Ge₈H₁₆F₄O₂S [P-1] by ML-r²SCAN+rVV10 => effective mass of electrons 1.53 mₑ
Pm-3m VIr₃(110) deposited on P6₃/mcm Ta₅N₆(0001) by ML-r²SCAN+rVV10 (remark: this method failed a lab check) => W_sep 4.18 J m⁻²
tantalum-titanium-boron glass (65 at.% Ta, 18 at.% Ti and 17 at.% B) by ML-r2SCAN (remark: a learned potential made the glass) => per-atom formation energy -0.04 eV per atom
KHfZnNi₂SnBi₃ [I-42d] by ML-r2SCAN (remark: without LO-TO splitting) => maximum zone-center phonon frequency (no LO-TO splitting) 217 cm^-1
amorphous gallium-germanium-arsenic-tellurium (24 at.% Ga, 17 at.% Ge, 22 at.% As and 37 at.% Te) by an ML model of a learned potential => mass density ρ_m 5.08 g cm⁻³
Ca3LaW4N4 [P-42m], (001) surface by ML-r2SCAN => surface energy γ 0.66 J m⁻²
R-3 CaSnF₆(01-12) deposited on R-3c InF₃(10-14) by ML-r²SCAN+rVV10 (remark: this method failed a lab check) => W_sep 1.31 J m⁻²
ScSi₇As₇P₇H₅Os₈ [P-1] by ML-r2SCAN => formation energy from the elements -0.40 eV per atom
amorphous Y76B24 oxynitride with 40% N by ML-r²SCAN+rVV10 (remark: a learned potential made the glass) => per-atom formation energy -2.76 eV per atom
(101)-oriented TaVO₅ surface [P4/n] by ML-r2SCAN => surface energy γ 0.74 J m⁻²
(11-20)-oriented LaRu₂As₂ surface [P3m1] by ML-r2SCAN => surface energy γ 1.17 J m⁻²
V₄Ga₂CO [P-3m1] by ML-r2SCAN => Drude plasma frequency 2.92 eV
NbAgFeO₄ [P2/m] by ML-r²SCAN+U => estimated E_g 1.26 eV
NaYAg₃Sc₃S₈ [R-3m], at a temperature of 300 K by ML-r2SCAN => lattice thermal conductivity without isotope scattering 1.09 W/mK
monolayer Bi₂Se₃ in contact with Bi(01-12) by ML-r²SCAN+rVV10 with HSE06 band edges (remark: this method failed a lab check) => Schottky barrier Φ_n -0.75 eV
HfSi₂/AlGaN₂(000-1) interface by ML-r²SCAN with HSE06 band edges (remark: this method failed a lab check) => Schottky barrier Φ_n 1.89 eV
I41/amd WB(001) on P21/c SrBiO3(10-1) by ML-r²SCAN+rVV10 with HSE06 band edges (remark: this method failed a lab check) => Schottky barrier Φ_n 0.03 eV
Sr₂Ni₆AlSi [R-3] by ML-r2SCAN => Drude plasma frequency 2.60 eV
Ca3CuO6 [R-3], Ca and Cu on each other's sites, charge: 0 by ML-r2SCAN => defect formation energy E_form of a closely spaced antisite pair 1.99 eV
BaNd₂CoO₅ [Immm] by ML-r²SCAN+U => shear elastic modulus 59 GPa
TiTa4Al3 [I4/mcm] by ML-r2SCAN => formation energy from the elements -0.26 eV per atom
amorphous indium-germanium-sulfur (14 at.% In, 66 at.% Ge and 20 at.% S) by ML-r2SCAN (remark: a learned potential made the glass) => zero-frequency dielectric constant 25.8
Ca₃UN₄ [Pmn2₁], carbon-on-nitrogen substitution (C_N) by ML-r²SCAN with HSE06 band edges (remark: further charges may be stable) => acceptor ionization energy (0/-) 1.37 eV
FrGdMo2O8 [P2/c], Gd migration by the interstitial mechanism, charge: 3, path: the easiest by ML-r²SCAN+U on a learned potential's paths => migration energy barrier 1.20 eV